Estimated by a model fitted to DFT

diamond-cubic Ge (Fd-3m), Bi on Ge's site next to Te on Ge's site by estimated HSE06 hybrid DFT (remark: shallow levels aren't counted) → (1+/3+) level relative to the valence band maximum 0.24 eV
HfO2 (Pca21), Al on Hf's site next to Si on O's site by ML-estimated HSE06 hybrid DFT (remark: shallow levels aren't counted) → (1+/3+) level relative to the valence band maximum 3.22 eV
h-BN (P63/mmc), interstitial F next to interstitial Ni by surrogate HSE06 hybrid DFT (remark: shallow levels aren't counted) → (1-/0) level relative to the valence band maximum 3.68 eV
molybdenite (MoS2) (#194), Cl_S-La_Mo by surrogate HSE06 hybrid DFT (remark: shallow levels aren't counted) → (1-/0) level relative to the valence band maximum 1.37 eV
cubic diamond (C), Lu_C-Ni_i by ML-estimated HSE06 hybrid DFT (remark: shallow levels aren't counted) → (1+/2+) level relative to the valence band maximum 0.54 eV
zinc-blende CdTe (#216), F_Te-Sn_Cd by estimated HSE06 hybrid DFT (remark: shallow levels aren't counted) → (1+/3+) level relative to the valence band maximum 0.32 eV
alpha-quartz O2Si (#154), K_Si-K_i by estimated HSE06 hybrid DFT (remark: shallow levels aren't counted) → (2-/1-) level relative to the valence band maximum 3.67 eV
diamond cubic Si (#227), defect pair of a substitutional vanadium atom and Ni in an interstitial position by ML-predicted HSE06 hybrid DFT (remark: shallow levels aren't counted) → (0/1+) level relative to the valence band maximum 0.53 eV
monoclinic ZrO2 (P21/c), Ca on Zr's site next to interstitial vanadium (V, which isn't a vacancy) by ML-HSE06 hybrid DFT (remark: shallow levels aren't counted) → (1-/0) level relative to the valence band maximum 3.69 eV
wurtzite GaN (P63mc), Cu on Ga's site next to Ge on Ga's site by estimated HSE06 hybrid DFT (remark: shallow levels aren't counted) → (1-/0) level relative to the valence band maximum 1.34 eV
bixbyite In2O3 (Ia-3), Be on In's site next to interstitial Cu by surrogate HSE06 hybrid DFT (remark: shallow levels aren't counted) → (0/1+) level relative to the valence band maximum 2.11 eV
zinc-blende SZn, Ag_Zn-C_S by ML-HSE06 hybrid DFT (remark: shallow levels aren't counted) → (1-/1+) level relative to the valence band maximum 0.97 eV